Values estimated by a neural network for possibly hypothetical materials (not simulated directly).

Task: estimate the ML-r2SCAN+rVV10 result for the (102) face of ZnCd₂MgSe₄ in I4̄2m.
Answer: ionization potential (IP) 6.11 eV

Task: estimate the ML-HSE06 + SOC result for the Si₁₋ₓGeₓ (x = 0.5625)–Si₁₋ₓGeₓ (x = 0.90625) heterointerface (substrate: GaAs(110)) (remark: this method failed a lab check).
Answer: valence band offset ΔE_v (positive if lower in Si₀.₀₉₃₇₅Ge₀.₉₀₆₂₅) -0.22 eV

Task: estimate the ML-r2SCAN meta-GGA result for Mn₂Ge₃O₈ in P6₃mc.
Answer: optical dielectric constant calculated with r2SCAN 3.91

Q: What does ML-r2SCAN meta-GGA give for BiAgCd2F8 in I422?
A: The bulk modulus B_0 is 88 GPa.

Task: estimate the ML-r2SCAN+D3 result for a-S₀.₄₉As₀.₃₃Si₀.₁₈ (remark: a learned potential made the glass).
Answer: estimated bandgap without tail states 2.18 eV

Task: estimate the ML-r2SCAN+rVV10 result for ZrAg₂Ba₂Se₅ in C2/m (at 300 K).
Answer: lattice contribution to thermal conductivity in the isotopically pure limit 0.80 W m⁻¹ K⁻¹

Q: What does ML-r2SCAN meta-GGA give for AuScSb in P6₃mc?
A: The modulus of rigidity is 28.2 GPa.

Q: What does ML-r2SCAN meta-GGA give for C₈H₇NO₂S in P2₁/c?
A: The bulk modulus B_0 is 11.4 GPa.

Task: estimate the ML-r2SCAN meta-GGA result for Cr₃Cd₃Na₄O₁₂Cl in P4̄3n.
Answer: modulus of rigidity 15.3 GPa

Q: What does ML-HSE06 hybrid DFT give for Fe₅Ba₅O₁₄ in C2/m?
A: The ion-clamped dielectric constant is 5.47.

Task: estimate the ML-r2SCAN meta-GGA result for ThBaS₄ in P2₁.
Answer: orientation-averaged linear expansion coefficient α(300 K) 12.9 ×10⁻⁶ K⁻¹

Q: What does ML-r2SCAN+rVV10 give for Tl₂Li₃AsO₂F₈ in I4̄m2?
A: The hole effective mass is 2.70 m_e.

Q: What does ML-r2SCAN meta-GGA give for paired Rb-on-Li and Li-on-Rb antisites in BeLiRb5As2F20 in P1 (charge: 0)?
A: The ΔE for site exchange of a nearby atom pair is 1.26 eV.

Q: What does ML-r2SCAN meta-GGA give for Nb on ZnS(110)?
A: The γ_int is -0.01 J m-2.

Q: What does ML-r2SCAN+rVV10 with HSE06 band edges give for the Cmc2₁ strontium bismuth tantalate (100)/P6₃mc zinc oxide (112̄0) heterojunction?
A: The valence band offset ΔE_v (positive if lower in ZnO) is -0.37 eV.

Task: estimate the ML-r2SCAN meta-GGA result for Hg4In2As3Cl5 in P1.
Answer: optical dielectric constant calculated with r2SCAN 5.75

Q: What does ML-r2SCAN meta-GGA give for the (210) face of SnGeF₄ in P2₁ (from the bulk band edges)?
A: The ionization potential (IP) is 6.66 eV.

Task: estimate the ML-r2SCAN meta-GGA result for ZrPt3 on ZnS(110).
Answer: γ_int 1.26 J m-2

Q: What does ML-r2SCAN+rVV10 with HSE06 band edges give for the F4̄3m boron arsenide (110)/Pm3̄m Sr₃BiN (110) heterojunction?
A: The valence band offset ΔE_v (positive if lower in Sr₃BiN) is -0.92 eV.

Task: estimate the ML-r2SCAN+D3 result for a-Se₀.₄₂Te₀.₃₄Ge₀.₁₃Si₀.₁₁ (remark: a learned potential made the glass).
Answer: estimated bandgap without tail states 1.34 eV

Task: estimate the ML-r2SCAN meta-GGA result for ZnAu₂Cu₅ in I4/mmm.
Answer: modulus of rigidity 39.1 GPa

Q: What does ML-r2SCAN+rVV10 give for the copper (001)/gallium oxide (0001) (corundum structure) interface (remark: this method failed a lab check)?
A: The ideal work of separation (W_sep) is 1.38 J m-2.

Q: What does ML-HSE06 hybrid DFT give for magnesium ditantalate in Cm?
A: The formation enthalpy is -2.90 eV atom⁻¹.

Task: estimate the ML-PBEsol + SOC result for La2CoSiGePd in F222.
Answer: electron-phonon resistivity at 300 K 121 uOhm cm